Calculated results with some random noise added

crystal	system	theory	remark	association energy for (C(O)–C(O))[2-] formed from C(O)[-] + C(O)[-] (> 0 is attractive) [eV]
monoclinic HfO₂	complex of C at the O position and C at the O position	approximate DFT-HSE06	a level of C_O–C_O may be missing	3.16